Learned estimates of DFT results for real and hypothetical materials.

| Crystal | Space group | Theory | Remark | Result |
|---|---|---|---|---|
| LaAu4 (301) | I4/m | ML-RPBE | - | RPBE ΔE_ads(*S) -1.00 eV |
| amorphous Ge–Sb–S (9 at.% Ge, 19 at.% Sb and 72 at.% S) | - | ML-DFT-r2SCAN | a learned potential made the glass | low-frequency dielectric constant 11.0 |
| amorphous Fe62Ca38 oxynitride with 35% N | - | ML-r²SCAN+rVV10 | a learned potential made the glass | Young's modulus of elasticity 92 GPa |
| HoS(100) [Fm-3m] on TiO2(112) [I41/amd] | - | ML-r²SCAN+rVV10 with HSE06 band edges | this method failed a lab check; 4f levels left out | φ_Bn 0.14 eV |